Machine-learned estimates follow: all values approximate what the named method would give, and none is a calculation or measurement. Some random noise has been added.

Note on an interface between PdSn (relaxed from COD 9008938) and Si(111) containing the As-on-Si substitution (remark: an idealized interface): segregation energy (final minus initial energy as the dopant leaves the semiconductor interior for the best interface site) with surrogate r2SCAN is -0.5 eV.
As for Al substituting for Si located at the Si(001)/ErAs boundary (remark: an idealized interface), the energy of segregation (dopant at the optimal interface site minus dopant in the semiconductor) with surrogate r2SCAN comes out at about -1.28 eV.
Density functional theory with surrogate r2SCAN puts the solute segregation energy (energy with the dopant at its preferred interface site less that with it in the semiconductor) for the N_i defect where amorphous SnO2 meets Si(001) (remark: an idealized interface; a learned potential made the glass) at -0.4 eV.
For a system consisting of As substituting for Si at the interface of amorphous Y0.8Sr0.2O1.4 on Si(001) (remark: an idealized interface; a learned potential made the glass), the surrogate r2SCAN segregation energy (dopant energy at the best interface site minus that inside the semiconductor) is -0.3 eV.
For the P_Si substitutional defect at the Ta5B6/Si(110) interface (remark: an idealized interface), the surrogate r2SCAN dopant segregation energy is -1.3 eV.
Here the bulk-to-interface segregation energy for interstitial Nb placed at the RhSb-on-Si(001) interface (remark: an idealized interface) is given by surrogate r2SCAN as about -2.3 eV.
Note on interstitial Cr at the boundary between Si(110) and a film of Pb (remark: an idealized interface): best-site segregation energy with surrogate r2SCAN is -1.0 eV.
The interface segregation energy (lowest-energy interface site minus semiconductor bulk site) that surrogate r2SCAN assigns to the Zn interstitial in the interfacial region of NiB/Si(110) (remark: an idealized interface) is -1.86 eV.
Surrogate r2SCAN best-site segregation energy (interface minus semiconductor interior) for one Al atom in place of a host Si atom sitting between the Yb (fcc) film and the Si(001) surface (remark: an idealized interface): about -1.18 eV.
Our surrogate r2SCAN estimate of the dopant segregation energy (positive if the dopant prefers the semiconductor interior to every interface site) for one S atom in place of a host Ge atom at the interface of Ge(001) with an overlayer of ScSi (remark: an idealized interface) is -3.3 eV.
With surrogate r2SCAN, the energy of segregation (dopant at the optimal interface site minus dopant in the semiconductor) for Te substituting for Si in the interfacial region of Ti2AlC/SiGe(001) (remark: an idealized interface) is -3.0 eV.
[surrogate r2SCAN] The segregation energy (best interface site versus semiconductor bulk, negative values favour pile-up) for a single Au interstitial in the interfacial region of Sc5Si3/SiGe(001) (remark: an idealized interface) is -3.53 eV.
In this work, the interface segregation energy for C substituting for Si at the junction of ScCu and Si(001) (remark: an idealized interface) at the surrogate r2SCAN level is -1.9 eV.
In the case of the Tl/SiGe(110) interface with an interstitial Zr atom (remark: an idealized interface), the dopant segregation energy from surrogate r2SCAN is about -2.3 eV.
Estimated dopant segregation energy (positive if the dopant prefers the semiconductor interior to every interface site) for P on the Si sublattice in the interfacial region of ReSi (relaxed from COD 4124670)/SiGe(001) (remark: an idealized interface) (surrogate r2SCAN): about -1.4 eV.
